Estimated by a model fitted to DFT

compound, functional, remark, work of separation W_sep [J m⁻²]
sodium chloride (100) (Fm-3m) grown on Pb2OClF(010) (Cmme), ML-r²SCAN+rVV10, -, 0.28
P63/mmc Ti2AlN(0001) on Pnma Fe3C(010), ML-r²SCAN+rVV10, -, 4.87
magnesium diboride (10−11)/osmium(0001) interface, ML-r²SCAN+rVV10, "this method has passed no lab check, and failed one on pairs that react", 3.83
ditantalum silicide (112) (I4/mcm) grown on molybdenum phosphide (0001) (P-6m2), ML-r²SCAN+rVV10, -, 5.24
HfRu(111) (Pm-3m) grown on Ti2GaN(0001) (P6_3/mmc), ML-r²SCAN+rVV10, -, 4.87
copper scandium oxide (11-20) (P6_3/mmc) grown on silicon disulfide (110) (Ibam), ML-r²SCAN+rVV10, -, 0.46
LuPd(111) (Pm-3m) grown on chromium(111) (Im-3m), ML-r²SCAN+rVV10, -, 2.98
nickel monoaluminide (110) (Pm-3m) grown on lithium antimonide (110) (Fm-3m), ML-r²SCAN+rVV10, this method failed a lab check: work of separation, 1.43
I4/mmm TaNi2(110) on P63/mmc CuS(0001), ML-r²SCAN+rVV10, -, 2.81
osmium(0001) (P6_3/mmc) grown on strontium orthovanadate (0001) (R-3m), ML-r²SCAN+rVV10, this method failed a lab check: work of separation, 0.92
lanthanum monoselenide (100) (Fm-3m) grown on cadmium sulfide (110) (F-43m), ML-r²SCAN+rVV10, this method failed a lab check: work of separation, 1.04
yttrium orthoaluminate (010)/barium(110) interface, ML-r²SCAN+rVV10, this method failed a lab check: a work of adhesion's change between two substrates, 2.26